Estimated by a model fitted to DFT

Compound  Theory  Remark  Ideal work of separation [J/m2]
lutetium(0001) [P63/mmc] grown on HZO(110) [P-1] [baddeleyite (110)]  ML-predicted r²SCAN+rVV10  this method failed a lab check: work of separation  2.32
Ti3InN(100) [Pm-3m] grown on tantalum diantimonide (20-1) [C2/m]  ML-predicted r²SCAN+rVV10  -  2.2
titanium aluminide (101)/osmium dioxide (101) stack  ML-predicted r²SCAN+rVV10  this method has passed no lab check, and failed one on pairs that react  4.78
scandium monosulfide (100) [Fm-3m] grown on calcium molybdate (101) [I41/a]  ML-predicted r²SCAN+rVV10  this method failed a lab check: work of separation  0.83
TiW(110) [Fd-3m] [bcc (110)] grown on lanthanum gallate (100) [Pnma]  ML-predicted r²SCAN+rVV10  this method failed a lab check: work of separation  2.87
Fm-3m Pd(111) on Pnma LaYO3(110)  ML-predicted r²SCAN+rVV10  this method failed a lab check: work of separation  1.33
zirconium ditelluride (0001) [P-3m1] grown on palladium monotelluride (0001) [P63/mmc]  ML-predicted r²SCAN+rVV10  -  1.22
copper monotelluride (001) [Pmmn] grown on La2TiO5(001) [Pnma]  ML-predicted r²SCAN+rVV10  this method failed a lab check: work of separation  0.36
nickel monoboride (110) [Cmcm] grown on xenon difluoride (101) [I4/mmm]  ML-predicted r²SCAN+rVV10  this method failed a lab check: work of separation  1.08
pentatungsten trisilicide (110) [I4/mcm] grown on magnesium metavanadate (001) [C2/m]  ML-predicted r²SCAN+rVV10  this method failed a lab check: work of separation  2.12
Fm-3m ThP(100) on P63/mmc MnBi(10-10)  ML-predicted r²SCAN+rVV10  -  0.98
I4/mmm WSi2(101) on C2/m Al2O3(100)  ML-predicted r²SCAN+rVV10  this method failed a lab check: work of separation  0.32
gallium antimonide (110) [F-43m] grown on cesium fluoride (100) [Fm-3m]  ML-predicted r²SCAN+rVV10  -  0.18
NdPt2(100) [Fd-3m] grown on titanium monoboride (001) [Pnma]  ML-predicted r²SCAN+rVV10  -  3.76
lead(111) [Fm-3m] grown on titanium dioxide (101) [P42/mnm]  ML-predicted r²SCAN+rVV10  this method failed a lab check: work of separation  0.52
R-3m RbSmO2(0001) on P4/nmm PbBrF(001)  ML-predicted r²SCAN+rVV10  -  0.22
LaZn(100) [Pm-3m] grown on tungsten diphosphide (021) [Cmc21]  ML-predicted r²SCAN+rVV10  -  3.19
hafnium digermanide (001) [Cmcm] grown on lanthanum fluoride selenide (10-10) [P63/mmc]  ML-predicted r²SCAN+rVV10  this method failed a lab check: work of separation  0.68
hafnium diboride (10-11) [P6/mmm] grown on mercuric fluoride (110) [Fm-3m]  ML-predicted r²SCAN+rVV10  this method failed a lab check: work of separation  3.46
YPt3(110) [Pm-3m] grown on lead sulfide (100) [Fm-3m]  ML-predicted r²SCAN+rVV10  this method failed a lab check: work of separation  2.08
Ni3Sn4(20-1) [C2/m] grown on CoGa(110) [Pm-3m]  ML-predicted r²SCAN+rVV10  -  2.54
tantalum nitride (10-10) [P-6m2] grown on niobium monoxide (100) [Pm-3m]  ML-predicted r²SCAN+rVV10  -  4.88
trititanium aluminide (0001) [P63/mmc] grown on potassium hexafluorosilicate (111) [Fm-3m]  ML-predicted r²SCAN+rVV10  this method failed a lab check: work of separation  0.42
chromium triiodide (0001) [R-3] grown on gallium(II) sulfide (0001) [P63/mmc]  ML-predicted r²SCAN+rVV10  -  0.2
molybdenum dioxide (100) [P21/c] grown on silver(110) [Fm-3m]  ML-predicted r²SCAN+rVV10  -  1.01
P63/m Si3N4(10-10) on P-3m1 La2O2S(01-11)  ML-predicted r²SCAN+rVV10  -  1.48
Nb6C5(110) [C2/m] grown on palladium monosilicide (101) [Pnma]  ML-predicted r²SCAN+rVV10  -  3
AlTi4N3(0001) [P63/mmc] grown on copper(II) sulfide (0001) [P63/mmc]  ML-predicted r²SCAN+rVV10  -  5.26
titanium(III) oxide (0001) [R-3c] grown on ZrNi3(0001) [P63/mmc]  ML-predicted r²SCAN+rVV10  -  2.78
NbIr(110) [P4/mmm] grown on platinum(111) [Fm-3m]  ML-predicted r²SCAN+rVV10  -  5.36
PdCu3(100) [Pm-3m] grown on hafnium disilicide (001) [Cmcm]  ML-predicted r²SCAN+rVV10  -  3.4
Fd-3m LiZn(100) on Fd-3m ZnRh2O4(100)  ML-predicted r²SCAN+rVV10  this method failed a lab check: work of separation  3.56